These calculated values have been blurred a little, so none is exact

Q: What does approximate DFT-HSE06 give for a complex of a native oxygen interstitial and a germanium-on-aluminum substitution (O_i–Ge_Al) in alpha-aluminium oxide?
A: The (+2/+1) defect level below the bottom of the conduction band is 6.66 eV.

Q: What does approximate DFT-HSE06 give for Hf on La's site next to Sr on La's site in hexagonal La2O3 in P-3m1?
A: The (−1/−2) defect level below the bottom of the conduction band is 0.35 eV.

Q: What does approximate DFT-HSE06 give for Ca on Al's site next to a vacancy of Al in wurtzite AlN in P63mc (remark: Ca_Al–v_Al(-4) may not be converged; Ca_Al–v_Al can rearrange into a lower defect)?
A: The (−3/−4) defect level below the bottom of the conduction band is 2.42 eV.

Q: What does approximate DFT-HSE06 give for As on Ge's site next to a vacancy of Ge in rutile GeO2 in P42/mnm (remark: the host may rearrange around As_Ge–v_Ge(0); As_Ge–v_Ge can rearrange into a lower defect)?
A: The (0/−2) defect level below the bottom of the conduction band is 2.32 eV.